Neither calculated nor measured, every value below is a machine-learned model's estimate of what the named method would find. Some random noise has been added.

Estimated neutral-state binding energy for the first-neighbour pair formed by the Mo_La substitutional defect and Au at a site normally held by La in hexagonal La2O3 (ML-predicted HSE06): 1.98 eV.
Modelling Co(0001) on LaScO3(100) (orthorhombic perovskite structure) with O at a dose of 2.9e14 cm^-2 where the two meet (remark: not checked against measurements) with ML-predicted r2SCAN, one finds that the work of separation (relaxed separated slabs minus the joined interface, per unit area, with the impurity on its preferred side) is 1.3 J/m2.
With the ML-predicted r2SCAN+rVV10 functional, the film-substrate work of separation (including relaxation, with the impurity remaining on the surface where it is more stable) for the Pb(001)/TaN-ended ε-TaN-type TaN(11-21) interface with Cr at a coverage of 0.44 ML (remark: this method has passed no lab check, and failed one on pairs that react) works out to about 1.87 J/m2.
The ML-predicted r2SCAN value of the interface segregation energy (referenced to the dopant inside the semiconductor, negative if the best interface site attracts it) for a single Sn atom replacing Ge sitting between the V3Ge film and the Ge(110) surface (remark: an idealized interface) is -0.1 eV.
[ML-predicted r2SCAN] The segregation energy (energy change on moving the dopant from inside the semiconductor to its most stable interface site) for Sb (arsenic type) on SiGe(001) with B occupying one Si site at the interface (remark: an idealized interface) is -0.9 eV.
Property: interfacial segregation energy (energy at the preferred interface site, taking the semiconductor interior as zero); system: the Te_Si substitutional defect at the WNi4/Si(001) interface (remark: an idealized interface); ML-predicted r2SCAN value: -1.76 eV.
Result for the nearest-neighbour pair of interstitial Ag and a substitutional Hf atom in Si (Fd-3m), ML-predicted HSE06 level, pair binding energy (neutral charge states, negative if unbound): 2.2 eV.
ML-predicted r2SCAN puts the interface segregation energy (lowest-energy interface site minus semiconductor bulk site) for an interface between Ta2B and Si(110) containing Al substituting for Si (remark: an idealized interface) at -1.4 eV.
Evaluating the interstitial detachment energy (cost of moving the added interstitial far from the cluster, all species neutral) for the Sc_i defect held at a single Se2V defect in Si (Fd-3m) with ML-predicted HSE06 gives 2.43 eV.
The ML-predicted HSE06 number for the pair binding energy (neutral charge states, negative if unbound) of SiGe with an extra Cr atom between lattice sites sitting right next to Nb on the Ge sublattice is about 2.27 eV.
When Si-ended A15-type V3Si(111) coated with TiN(001), with O at an areal density of 5.3 nm^-2 at the boundary (remark: not checked against measurements) is treated with ML-predicted r2SCAN, the relaxed film-substrate work of separation is 1.3 J/m².
Note on an interstitial Zn atom sitting between the La (fcc) film and the Si(111) surface (remark: an idealized interface): segregation energy with ML-predicted r2SCAN is -2.5 eV.
For the incremental binding energy (separate cluster and interstitial minus the combined complex, all neutral) for the vacancy-dopant cluster N2V in germanium after capturing an interstitial Ni atom, the ML-predicted HSE06 value is 2.0 eV.
The table lists the ML-predicted r2SCAN best-site segregation energy (interface minus semiconductor interior) for CoSi2 on Ge(001) with an interstitial Nb atom at the interface (remark: an idealized interface) as -3.9 eV.
Turning to S substituting for Ge and Ba substituting for Ge in adjacent positions in the germanium lattice, the ML-predicted HSE06 binding energy (drop in energy from two distant neutral defects to one neutral pair) amounts to 3.0 eV.
